Estimates, from a fitted model

# ML-estimated Young modulus [GPa]
Zr5Ga4 is 178
Nb0.4959Te0.0261Mo0.453Co2.025 is 268
Y0.41Ho2.59TaO7 is 213
Y2Pt is 67
LiBrO$_3$ is 48.0
Mg$_6$Ca is 51
Ti0.36Ta0.43Ir0.0105V0.1995C is 499
TiB$_{0.045}$C$_{0.855}$ is 422